Estimated by a model fitted to DFT

{"formula": "LaCu2(10-11)/IrGe4(0001)", "xc": "ML-r²SCAN+rVV10", "W_sep [J/m2]": 2.6}